Estimates, from a fitted model

# ML-estimated band gap [eV]; ML-estimated electronic dielectric constant; ML-estimated thermal conductivity [W/m·K]
Ba0.69Sr0.31F2, 10.3 2.1 3.11
Gd2CdS4 [Pnma, No. 62], 2.6 5.7 2.12
Te0.95O0.05, 0.41 24 1.27
Ag0.8Au0.2Tl2AsS4, 1.8 7.4 0.401
LiBa2GaSe4, 2.6 5.4 1.20
Rb0.94Cs0.06SO2F [P21/m, No. 11], 5.0 2.2 1.08
Rb3Au2Br9, 1.7 5.8 0.456
BaFe3I6Br2, 2.8 4.3 0.63
CsGaTe1.5Se0.5 [C2/c], 1.9 5.1 0.75
Cs0.9K0.1 [Im-3m, No. 229], 3.4 3.7 18.1
Cs2SnI4.39Br1.61, 1.4 4.4 0.379
Ba2MnSe4, 1.0 7.2 0.71
Rb2TeBr3Cl3, 2.1 4.0 0.473
KCuGe2S6, 2.2 5.0 1.12
BaCuBiSe3, 1.0 10 0.496
Bi0.71Sb0.29RuSe [P21/c, No. 14], 0.38 22 3.64
Cs2GeHgTe4, 1.1 6.5 0.412
NaCdP, 1.1 9 2.43
KTb2CuSe4, 1.6 6.2 1.36
LiBi3(BrO2)2, 3.0 5.4 0.92
TbInOSe2, 1.7 7.3 1.69
ScTiAgS4 [Imma, No. 74], 0.9 10 1.08
rubidium hexabromoplatinate, 1.8 3.9 0.65
TlSn2SbSe6, 1.1 10 0.59